Surrogate-model predictions

According to ML-predicted r2SCAN+rVV10, TaTe<sub>2</sub>(20-1) [C2/m] grown on ScAl<sub>3</sub>(111) [Pm-3m] has a work of separation of 0.84 J/m². At the ML-predicted r2SCAN+rVV10 level, HgPo(110) [Fm-3m] grown on CuScS<sub>2</sub>(11-20) [P3m1] (remark: this method failed a lab check: work of separation) shows a work of separation of 0.67 J/m². At the ML-predicted r2SCAN+rVV10 level, GaAs(110) [F-43m] grown on Pr<sub>2</sub>O<sub>3</sub>(110) [Ia-3] shows a work of separation of 1.38 J/m². At the ML-predicted r2SCAN+rVV10 level, Pa-3 SrN2O6(110) on F-43m ScNiBi(110) shows a work of separation of 0.8 J/m². According to ML-predicted r2SCAN+rVV10, Ba(110) on TiO2-ended BaTiO3(001) (cubic perovskite structure) (remark: this method failed a lab check: a work of adhesion's change between two substrates) has a work of separation of 2.33 J/m². According to ML-predicted r2SCAN+rVV10, PaAs(100) [Fm-3m] grown on MgSb<sub>2</sub>O<sub>6</sub>(100) [P4<sub>2</sub>/mnm] (remark: this method failed a lab check: work of separation) has a work of separation of 4.09 J/m². At the ML-predicted r2SCAN+rVV10 level, Ni<sub>3</sub>S<sub>2</sub>(01-12) [R32] grown on Cr<sub>3</sub>C<sub>2</sub>(101) [Pnma] shows a work of separation of 3.43 J/m². At the ML-predicted r2SCAN+rVV10 level, Fm-3m HfC(100) on Im-3m Ra(110) shows a work of separation of 1.14 J/m². At the ML-predicted r2SCAN+rVV10 level, PtCoO<sub>2</sub>(01-12) [R-3m] grown on LiPb(01-12) [R-3m] shows a work of separation of 1.99 J/m². According to ML-predicted r2SCAN+rVV10, Pm-3m SmRh(111) on P63/mmc Ta3AlC2(0001) has a work of separation of 4.13 J/m². At the ML-predicted r2SCAN+rVV10 level, PdCu<sub>3</sub>(100) [Pm-3m] grown on LaNi<sub>2</sub>(100) [Fd-3m] shows a work of separation of 3.37 J/m². At the ML-predicted r2SCAN+rVV10 level, a film of Ni(001) on YB<sub>6</sub>(111) (calcium hexaboride structure) (remark: this method has passed no lab check, and failed one on pairs that react) shows a work of separation of 3.46 J/m². At the ML-predicted r2SCAN+rVV10 level, Fm-3m AgCl(110) on P63/mmc CaIn2P2(0001) shows a work of separation of 1.17 J/m². At the ML-predicted r2SCAN+rVV10 level, PtGe<sub>2</sub>(110) [Pnnm] grown on NbAs(101) [I4<sub>1</sub>md] shows a work of separation of 2.02 J/m². According to ML-predicted r2SCAN+rVV10, Al(100) [Fm-3m] grown on Ir<sub>3</sub>Si<sub>4</sub>(100) [Pnma] has a work of separation of 2.68 J/m². At the ML-predicted r2SCAN+rVV10 level, Cu(111) [Fm-3m] grown on SmRh(111) [Pm-3m] shows a work of separation of 3.09 J/m². At the ML-predicted r2SCAN+rVV10 level, FeSn(20-21) [P6/mmm] grown on MnTe(10-10) [P6<sub>3</sub>/mmc] (remark: this method failed a lab check: work of separation) shows a work of separation of 0.94 J/m². According to ML-predicted r2SCAN+rVV10, Pca21 PtGeSe(100) on F-43m InP(100) has a work of separation of 1.78 J/m². At the ML-predicted r2SCAN+rVV10 level, Pb(111) [Fm-3m] grown on IrO<sub>2</sub>(100) [P4<sub>2</sub>/mnm] shows a work of separation of 2.12 J/m². At the ML-predicted r2SCAN+rVV10 level, GeTe(110) [Fm-3m] grown on LaLuO<sub>3</sub>(100) [Pnma] shows a work of separation of 1.04 J/m². At the ML-predicted r2SCAN+rVV10 level, ZrRh<sub>3</sub>(100) [Pm-3m] grown on TbAs(100) [Fm-3m] shows a work of separation of 3.09 J/m². At the ML-predicted r2SCAN+rVV10 level, Nb<sub>2</sub>AlC(0001) [P6<sub>3</sub>/mmc] grown on Nb<sub>3</sub>Pt(110) [Pm-3n] shows a work of separation of 5.08 J/m². At the ML-predicted r2SCAN+rVV10 level, CuAu(101) on HfO2(001) (tetragonal zirconia structure) (remark: this method failed a lab check: a work of adhesion's change between two substrates) shows a work of separation of 0.85 J/m². At the ML-predicted r2SCAN+rVV10 level, a film of Cu(111) on LaGaO<sub>3</sub>(120) (orthorhombic perovskite structure) (remark: this method failed a lab check: a work of adhesion's change between two substrates) shows a work of separation of 1.1 J/m². According to ML-predicted r2SCAN+rVV10, a film of Pt(111) on TaN-terminated TaN(0001) (ε-TaN structure) (remark: this method has passed no lab check, and failed one on pairs that react) has a work of separation of 2.58 J/m². At the ML-predicted r2SCAN+rVV10 level, a film of Al(001) on Ta-terminated Ta<sub>2</sub>N(10−11) (ε-Fe2N structure) (remark: this method has passed no lab check, and failed one on pairs that react) shows a work of separation of 3.94 J/m². At the ML-predicted r2SCAN+rVV10 level, I4/mcm Cr5B3(001) on I4/mcm Ir3Si(001) shows a work of separation of 6.81 J/m². At the ML-predicted r2SCAN+rVV10 level, Pnma NiGe(001) on Pnnm Pd2B(110) shows a work of separation of 2.4 J/m². At the ML-predicted r2SCAN+rVV10 level, MoSi<sub>2</sub>(001) [I4/mmm] grown on LaCu<sub>2</sub>(10-10) [P6/mmm] shows a work of separation of 3.24 J/m². According to ML-predicted r2SCAN+rVV10, Zr<sub>3</sub>Te(100) [I-4] grown on AuBr(001) [P4<sub>2</sub>/ncm] (remark: this method failed a lab check: work of separation) has a work of separation of 2.22 J/m². According to ML-predicted r2SCAN+rVV10, P63/mmc Zr(0001) on R-3m SrCN2(11-20) (remark: this method failed a lab check: work of separation) has a work of separation of 1.52 J/m². At the ML-predicted r2SCAN+rVV10 level, a film of Pt(001) on TaB(101) (CrB structure) (remark: this method has passed no lab check, and failed one on pairs that react) shows a work of separation of 4.85 J/m².